Machine-learning estimates for real and hypothetical materials:

According to ML-DFT (r2SCAN), RbNdP4O12 (rubidium neodymium tetraphosphate) (space group C2/c) has a splitting between the lowest and second-lowest conduction bands of 0.54 eV.
According to ML-r2SCAN+rVV10, K2Se (potassium selenide) (space group Fm-3m) has a Debye temperature from the mean phonon frequency of 200 K.
At the ML-hybrid DFT (HSE06) level, BaGe2S3 (space group Immm) shows a predicted smallest same-k valence-to-conduction gap with SOC of 1.59 eV.
At the ML-DFT (r2SCAN) level, V4PbHf (space group F-43m) shows a negative ratio of transverse to axial strain of 0.394.